strontium gallium neptunium oxide Sr₂GaNpO₆ (P2₁/c)
functional: ML-DFT (r2SCAN)
remark: without LO-TO splitting
highest Γ-point phonon frequency: 730 cm⁻¹

Ca₇Ce₆Ni₆WO₃₂ (R3)
functional: ML-r2SCAN+U
remark: without LO-TO splitting
highest Γ-point phonon frequency: 721 cm⁻¹